A fitted model's guesses for real and hypothetical materials (not simulated directly)

- Ba in Ti at 500 K: ML-r2SCAN free energy of segregation to grain boundaries -0.63 eV